Estimates, from a fitted model

For each compound: ML-estimated lattice parameter a [ångströms]; ML-estimated thermal conductivity [W m⁻¹ K⁻¹]; ML-estimated formation enthalpy [eV per atom]; ML-estimated highest phonon frequency [cm⁻¹]; ML-estimated shear modulus [gigapascals]
ErCo4Ag intermetallic (#216): 6.8 18.1 -0.13 287 48.2
Ca0.95Ba2Sc0.97In0.03O4.007 (#123): 5.42 5.8 -3.2 543 51
ZrRh2 (P6/mmm): 6.5 13.1 -0.69 273 83
MgNbNi intermetallic (#194): 6.10 14.3 -0.17 334 49.0
B2CDyPt2 (#139): 3.73 14.7 -0.63 1248 89
praseodymium manganese germanide (Pr4Mn4Ge7) (#139): 5.23 2.58 -0.67 260 46.9
Li2AlNi intermetallic (#216): 6.02 97 -0.28 464 33.2
PmPd intermetallic (#225): 4.36 28.2 -0.9 117 21.9
Y0.37Hg0.63Pd3S4 (Pm-3n): 7.4 2.03 -0.58 375 28.8
AlCo3H3O3F3 (#176): 6.4 3.00 -1.9 2028 44.7
CoPdSn2 intermetallic (#221): 4.31 17.9 -0.32 236 49.8
neodymium beryllium lead oxide (Nd2Be2PbO7) (#113): 7.3 2.61 -2.9 820 68
terbium palladium germanide (TbPd4Ge12) (#204): 8.3 8.3 -0.34 247 23.1
ScBMg3 (#221): 4.70 29.4 -0.25 526 37.6
Rb3Ti20In14 (Pm-3m): 6.9 3.80 -0.23 286 39.4
AlNi0.7Tl0.3 (Pm-3m): 6.07 47.9 -0.40 351 58